# Properties predicted by machine learning for possibly hypothetical materials

[ML-r2SCAN] Cd in contact with GaN(000-1): energy per unit interface area = 1.25 J/m²
[ML-r2SCAN+rVV10 with HSE06 band edges] Fm-3m Cu(100) on P63/mmc AgLaO2(10-10) (remark: this method failed a lab check): n-type Schottky barrier height = 1.43 eV
[ML-r2SCAN] Sc3P (Pnma), (011) surface: electron work function = 3.16 eV
[ML-HSE06] Na2Ca3I8 (R-3m): static dielectric constant κ = 6.19
[ML-r2SCAN+U] Mn3Ni2Pt3O8 (Amm2, orthorhombic): plasma energy = 2.76 eV
[ML-r2SCAN] SiB4O8 (Cc, monoclinic): hole effective mass m_h* = 5.2 m0
[an ML model of the study of a defect (r2SCAN, against HSE06's band edges)] VPPd3Se9 (Pmn21), interstitial H (remark: further charges may be stable): defect formation energy E_f (E_F at midgap, most favorable chemical potentials) = 1.20 eV
[ML-r2SCAN+rVV10] Ca4Cd4Te2Pd5 (P4/mbm, tetragonal): bulk modulus B_0 = 70 GPa
[ML-r2SCAN+rVV10] Na8Sr3Al2In6Se18 (Cm, monoclinic): hole effective mass m_h* = 2.37 m0
[ML-r2SCAN] TaTi10Nb6Si2Mo8 (C2/m): formation energy from the elements = -0.20 eV/atom
[ML-r2SCAN+rVV10] (110)-oriented CsCuAuVTe4 surface (Pna2_1, orthorhombic), from the bulk band edges: E_vac − E_VBM = 4.16 eV
[ML-r2SCAN+U] (010)-oriented LaYCoRuO6 surface (P-1, triclinic): E_vac − E_VBM = 4.78 eV
[ML-r2SCAN] (111)-oriented Cu5Al4Ge surface (P4/mmm, tetragonal): surface energy σ = 0.96 J/m²
[ML-r2SCAN+rVV10] In(101)/SnO2(101) (rutile type) (remark: this method failed a lab check): interface separation energy = 1.40 J/m²
[ML-r2SCAN] NiPd2Te2 (P63/mmc): electrical resistivity at 300 K = 27.0 μΩ cm
[ML-r2SCAN+rVV10] Ir(100) contact to 1L ZrS2: unrelaxed work of separation W_sep = 2.34 J/m²
[ML-HSE06] SnCl2 (C2/c), (001) surface, from the bulk band edges: E_vac − E_VBM = 6.61 eV
[ML-evGW0] ZnInSP (P3m1, trigonal): predicted E_g = 2.14 eV
[ML-r2SCAN with HSE06 band edges] NaP (P2_12_12_1, orthorhombic), substitutional S impurity at the P site (remark: further charges may be stable): transition level ε(0/1-) measured from the VBM = 0.96 eV
[ML-r2SCAN] Ti3S (I41/acd): plasma energy = 1.88 eV
[ML-r2SCAN+rVV10] Tl2Sn2OS4 (C2/c), temperature: 300: direction-averaged phonon thermal conductivity of the isotopically pure crystal at 300 K from the Boltzmann transport equation with r2SCAN = 0.69 W/m-K
[an ML model of a learned potential] amorphous As50Al27Sr23 oxide: specific mass = 3.69 g/cm3
[ML-r2SCAN] SrZn2Sc2N4 (C2): shear modulus of elasticity = 61 GPa
[ML-r2SCAN+rVV10] CsKS (P-3m1): shear modulus of elasticity = 8.3 GPa